Surrogate-model predictions

Within estimated HSE06, Zn on Ti's site next to interstitial F in anatase TiO2 (I41/amd) is found to have a fixed-charge binding energy (q = -1) of 0.77 eV. Cl occupying one C site paired with a single Al atom replacing Si at nearest-neighbour distance in 4H-SiC was studied in ML-HSE06, where its E_B (neutral) equals 3.68 eV. Within ML-HSE06, Y on Zr's site next to a vacancy of Zr in HfZrO4 (Pc) (an ordered alloy) is found to have a binding energy (positive if they attract) (Y_Zr(0) + v_Zr(0) → Y_Zr–v_Zr(0)) of 0.87 eV. Within surrogate HSE06, the first-neighbour pair formed by the Cu interstitial and Mg substituting for W in bulk 2H-WS2 is found to have a binding energy (positive if they attract) (Mg_W(-1) + Cu_i(+1) → Mg_W–Cu_i(0)) of 1.07 eV. Within ML-HSE06, the Cu interstitial immediately neighbouring an interstitial Na atom in zinc-blende ZnTe is found to have a defect-pair binding energy for Cu_i(-1) + Na_i(+1) → Cu_i–Na_i(0) of 0.62 eV. The C_Cu-Hf_Cu complex in Cu2O (Pn-3m) was studied in surrogate HSE06, where its binding energy, neutral complex from neutral partners equals 1.34 eV. Within ML-estimated HSE06, an As_Se substitution paired with interstitial hydrogen in bulk 2H-WSe2 is found to have a stabilization energy of the pair in As_Se(-1) + H_i(+1) → As_Se–H_i(0) of 1.16 eV. Within surrogate HSE06, the Ni interstitial immediately neighbouring the Si_Hf substitutional defect in monoclinic HfO2 is found to have a binding energy of the complex formed via Si_Hf(-1) + Ni_i(0) → Si_Hf–Ni_i(-1) of 1.34 eV. Within ML-estimated HSE06, N on the O sublattice directly beside P occupying one O site in beta-Ga2O3 (C2/m) is found to have a reaction energy gain for N_O(+1) + P_O(+5) → N_O–P_O(+6) of 0.85 eV. Within estimated HSE06, a nearest-neighbor pair of a Be interstitial and a Be atom at an interstitial site in wurtzite ZnO is found to have a pair binding energy (Be_i(+2) + Be_i(+2) → Be_i–Be_i(+4)) of -1.54 eV. Within ML-predicted HSE06, N substituting for Se and Be at an interstitial site side by side in zinc-blende ZnSe is found to have a fixed-charge binding energy for N_Se(-1) + Be_i(+2) → N_Se–Be_i(+1) of 1.86 eV. The nearest-neighbour pair of Be occupying one Si site and the Be-on-Si substitution in α-quartz SiO2 was studied in ML-estimated HSE06, where its pair binding energy (Be_Si(0) + Be_Si(0) → Be_Si–Be_Si(0)) equals 2.48 eV. C on N's site next to Zr on Si's site in beta-Si3N4 was studied in surrogate HSE06, where its binding energy (positive if they attract) (Fermi level at the valence band's top) equals -0.3 eV. One Li atom in place of a host Zr atom in the first coordination shell of substitutional W on the Zr site in monoclinic ZrO2 (P21/c) was studied in surrogate HSE06, where its binding energy (positive if they attract) (Li_Zr(-3) + W_Zr(+1) → Li_Zr–W_Zr(-2)) equals 0.9 eV. Within ML-predicted HSE06, substitutional C on the N site as a nearest neighbour of W at a site normally held by Al in wurtzite AlN (P63mc) is found to have a binding energy (positive if they attract) (Fermi level at mid-gap) of 1.95 eV. Within ML-predicted HSE06, Fe substituting for In and the H interstitial on neighbouring sites in bixbyite In2O3 is found to have a binding energy (positive if they attract) (Fe_In(0) + H_i(+1) → Fe_In–H_i(+1)) of 0.13 eV. Within ML-HSE06, the H_i-K_i complex in alpha-Al2O3 is found to have a stabilization energy of the pair in H_i(-1) + K_i(+1) → H_i–K_i(0) of 0.97 eV. Within surrogate HSE06, the 1NN complex of one Ga atom in an interstitial position with the Zr-on-Ga substitution in wurtzite GaN is found to have a complex binding energy, Zr_Ga(+1) + Ga_i(+1) + e⁻ → Zr_Ga–Ga_i(+1) of 0.38 eV. P substituting for As with As on the Ga sublattice as its nearest neighbour in zinc-blende GaAs (F-43m) was studied in ML-estimated HSE06, where its binding energy of the pair in charge state +2 equals -0.12 eV. An Al_Ga substitution paired with Zr at a Ga site in crystalline InGaZnO4, with Ga and Zn ordered in rows was studied in ML-HSE06, where its neutral-state association energy equals 0.08 eV. Within surrogate HSE06, the C_N-Hf_B complex in BN (F-43m) is found to have a pair binding energy for a Fermi level at mid-gap of 0.83 eV. The B_Sn-Cl_i complex in alpha-SnO (P4/nmm) was studied in ML-predicted HSE06, where its binding energy evaluated at mid-gap equals 1.12 eV. Within ML-HSE06, a single Hf atom replacing Mo directly beside the N_S substitutional defect in 2H-MoS2 is found to have a neutral binding energy of 0.48 eV. The As_O-Ca_Sn pair in rutile SnO2 was studied in surrogate HSE06, where its fixed-charge binding energy (q = -2) equals 0.38 eV.